## MgCu2 on BP(001)
ML-r²SCAN with HSE06 band edges results
remark: this method failed a lab check
p-type Schottky barrier height: 0.93 eV

## titanium diantimonide–SiGe(100) interface
ML-r²SCAN with HSE06 band edges results
remark: this method failed a lab check
p-type Schottky barrier height: 0.40 eV

## TaS2 on Si(110)
ML-r²SCAN with HSE06 band edges results
remark: this method failed a lab check
p-type Schottky barrier height: 0.93 eV

## AuPb2 on 6H-SiC(0001)
ML-r²SCAN with HSE06 band edges results
remark: this method failed a lab check
p-type Schottky barrier height: 1.75 eV

## tungsten diphosphide–InGaAs2(001) interface
ML-r²SCAN with HSE06 band edges results
remark: this method failed a lab check
p-type Schottky barrier height: 0.56 eV

## Mo8P5–AlGaN2(0001) interface
ML-r²SCAN with HSE06 band edges results
remark: this method failed a lab check
p-type Schottky barrier height: 2.70 eV

## Mo3Ge–SiGe(110) interface
ML-r²SCAN with HSE06 band edges results
remark: this method failed a lab check
p-type Schottky barrier height: 0.37 eV

## V3Pt–AlGaN2(0001) interface
ML-r²SCAN with HSE06 band edges results
remark: this method failed a lab check
p-type Schottky barrier height: 3.06 eV

## VNi2–aluminum nitride (000-1) interface
ML-r²SCAN with HSE06 band edges results
remark: this method failed a lab check
p-type Schottky barrier height: 3.24 eV

## nickel arsenide–O-terminated diamond(110) interface
ML-r²SCAN with HSE06 band edges results
remark: this method failed a lab check
p-type Schottky barrier height: 1.72 eV

## ScNi–β-Ga2O3(100) interface
ML-r²SCAN with HSE06 band edges results
remark: this method failed a lab check
p-type Schottky barrier height: 4.20 eV

## Ni4B3–AlGaN2(000-1) interface
ML-r²SCAN with HSE06 band edges results
remark: this method failed a lab check
p-type Schottky barrier height: 2.65 eV

## tungsten digermanide–6H-SiC(0001) interface
ML-r²SCAN with HSE06 band edges results
remark: this method failed a lab check
p-type Schottky barrier height: 1.69 eV

## tungsten mononitride–aluminum nitride (000-1) interface
ML-r²SCAN with HSE06 band edges results
remark: this method failed a lab check
p-type Schottky barrier height: 2.83 eV

## zirconium tritelluride–germanium(110) interface
ML-r²SCAN with HSE06 band edges results
remark: this method failed a lab check
p-type Schottky barrier height: 0.12 eV

## VPt–AlGaN2(0001) interface
ML-r²SCAN with HSE06 band edges results
remark: this method failed a lab check
p-type Schottky barrier height: 2.25 eV